# Predictions of a model fitted to DFT for known or invented materials (not simulated directly)

ML-r2SCAN meta-GGA run on AgSnBr3 (R3c) finished: electronic permittivity = 4.77
ML-r2SCAN meta-GGA run on H-terminated diamond(100)–V2H interface finished: interface energy = 2.42 J/m²
ML-r2SCAN meta-GGA run on CaCdGe (P-62m), (11-21) surface finished: work function = 3.72 eV
ML-r2SCAN meta-GGA run on strontium in iridium at 800 K finished: free energy of segregation to grain boundaries = -2.26 eV
ML-HSE06 hybrid DFT run on CsYS2 (Pbcm) finished: electronic permittivity = 4.45
an ML model of the study of a defect (r2SCAN, against HSE06's band edges) run on LuNbO4 (C2/c), interstitial Ca (remark: further charges may be stable) finished: defect's formation energy in mid-gap, under the growth that favours it = 2.16 eV
ML-r2SCAN+rVV10 run on SmSI(0001) (R-3m)/KCuO2(010) (Cmcm) stack (remark: this method failed a lab check) finished: work of separation = 0.15 J/m²
ML-HSE06 hybrid DFT run on nickelbischofite (NiCl2·6H2O) finished: predicted band gap = 5.63 eV
ML-r2SCAN with HSE06's shift run on melt-quenched amorphous Te23In4Se73 (remark: a learned potential made the glass; this method failed a lab check) finished: predicted Tauc gap = 1.00 eV
ML-HSE06 with spin–orbit coupling run on AlAs/GaP interface on a (001) InAs substrate (remark: this method failed a lab check) finished: electron barrier from the first layer into the second = -0.37 eV
ML-r2SCAN+rVV10 with HSE06 band edges run on Ru(0001)/La2SiO5(−101) interface finished: electron barrier = 2.82 eV
ML-HSE06 hybrid DFT run on melt-quenched amorphous 20.5Y2O3-37.3SiO2-27.7SrO-14.5TiO2 (mol%) (remark: a learned potential made the glass) finished: predicted gap with tail states = 4.82 eV
ML-r2SCAN meta-GGA run on 6H-SiC(0001)–Er3Si5 interface finished: interface energy = 1.35 J/m²
ML-HSE06 hybrid DFT run on AgGa3P2Se2 (P-4m2) finished: predicted band gap = 1.47 eV
an ML model of the study of adsorption in HSE06+D4 (starting from r2SCAN's structures) run on CrGa4Ge (22-1) surface (C2) finished: adsorption energy of H by HSE06+D4 = -0.20 eV
ML-r2SCAN meta-GGA run on NaZn2CrFe3 (Cmmm) finished: bulk modulus = 64 GPa
ML-DFT (PBEsol) run on Y2RuZn3 (R-3m) finished: resistivity at 300 K = 29.3 μΩ cm
ML-r2SCAN meta-GGA run on BaRh6Sn3Sb (P-6m2), neutral tin monovacancy (V(Sn)), at the Sn-rich extreme finished: formation energy = 3.36 eV
ML-r2SCAN meta-GGA run on a-Zr73Ga27 (remark: a learned potential made the glass) finished: density = 6.59 g/cm³
ML-DD-RSH-CAM run on Sr6In2As7 (Pnnm), lithium substituting for strontium (Li(Sr)) (remark: further charges may be stable) finished: transition level above valence band (0/-1) = 0.08 eV
ML-r2SCAN meta-GGA run on Sm2Hf9Mo3Ru6 (P4/mmm) (remark: 4f levels left out) finished: predicted band gap = 0.00 eV
ML-r2SCAN meta-GGA run on RuIrB2 (11-20) surface (P-6m2) finished: work function = 4.89 eV
ML-r2SCAN meta-GGA run on Ra2LiMgAlP18 (P2/m), (100) surface, from the bulk band edges finished: ionization potential = 4.68 eV
ML-HSE06 hybrid DFT run on SrGe6N8 (010) surface (Imm2), from the bulk band edges finished: ionization potential = 6.54 eV